Please note that all values here are machine-learned estimates of the indicated method's results, not actual calculations or measurements. Some random noise has been added.

With estimated HSE06, the pair binding energy (energy of the isolated neutral defects minus that of the neutral pair) for S at a site normally held by O next to Si substituting for Ti in anatase TiO2 is 0.8 eV.
We consider the complex formed when Ti at an interstitial site joins the Sn2V complex in Ge (Fd-3m), for which the estimated HSE06 interstitial trapping energy (energy before capture minus energy after, neutral charge states throughout) is about 2.0 eV.
The entry for Co substituting for Sc and B occupying one Sc site on neighbouring sites in bixbyite Sc2O3 records the estimated HSE06 neutral complex binding energy as 0.17 eV.
Next is the Co(0001)/Pt-ended PtCoO2(0001) (delafossite structure) interface with O at 1/3 monolayer coverage (remark: not checked against measurements), where estimated r2SCAN puts the relaxed separation energy per unit area at 2.9 J/m².
